RbZnVO4 is characterized by an ML-estimated band gap of 3.70 electron-volts.